Estimated by a model fitted to DFT

## Ga2O3(100) [C2/m]/Al4CO4(010) [Cmc21] stack
estimated r²SCAN+rVV10 results
work of separation: 0.89 J/m²

## P63/mmc TaS2(0001) on P-1 Nb2Se9(001)
estimated r²SCAN+rVV10 results
remark: this method failed a lab check: work of separation
work of separation: 0.19 J/m²

## HoHg(110) [Pm-3m]/ScB12(111) [Fm-3m] stack
estimated r²SCAN+rVV10 results
work of separation: 3.48 J/m²

## InP(100) [F-43m]/InGaP2(100) [P-4m2] [zincblende (110)] stack
estimated r²SCAN+rVV10 results
work of separation: 1.54 J/m²

## Pt2Si(112) [I4/mmm]/TaN(10-11) [P-62m] stack
estimated r²SCAN+rVV10 results
work of separation: 2.84 J/m²

## Sn(101) [I41/amd]/ZrPtGe(001) [Pnma] stack
estimated r²SCAN+rVV10 results
work of separation: 2.29 J/m²

## TaRu(101) [P4/mmm]/HfSi(110) [Pnma] stack
estimated r²SCAN+rVV10 results
work of separation: 3.54 J/m²

## PtTe2(0001) [P-3m1]/RuAl(100) [Pm-3m] stack
estimated r²SCAN+rVV10 results
work of separation: 2.62 J/m²

## Cu3Au(111) on PbO(001) (litharge structure)
estimated r²SCAN+rVV10 results
remark: this method failed a lab check: a work of adhesion's change between two substrates
work of separation: 0.87 J/m²

## CuAu(001) [P4/mmm]/LaNi2(100) [Fd-3m] stack
estimated r²SCAN+rVV10 results
work of separation: 3.3 J/m²

## ScAl3(100) [Pm-3m]/CdSiAs2(110) [I-42d] stack
estimated r²SCAN+rVV10 results
remark: this method failed a lab check: work of separation
work of separation: 1.47 J/m²

## Sc2C(01-11) [P-3m1]/TiGe2(111) [Fddd] stack
estimated r²SCAN+rVV10 results
work of separation: 2.44 J/m²

## Nb3Pt(100) [Pm-3n]/Ca(110) [Fm-3m] stack
estimated r²SCAN+rVV10 results
work of separation: 2.33 J/m²

## Cd(0001) coating on C-terminated antiperovskite-structured Ti3AlC(001)
estimated r²SCAN+rVV10 results
remark: this method has passed no lab check, and failed one on pairs that react
work of separation: 1.7 J/m²

## Pm-3m BaSnO3(100) on P42/mnm MgTa2O6(100)
estimated r²SCAN+rVV10 results
work of separation: 1.47 J/m²

## P63/mmc V2AlC(0001) on R-3 MgTiO3(0001)
estimated r²SCAN+rVV10 results
remark: this method failed a lab check: work of separation
work of separation: 3.06 J/m²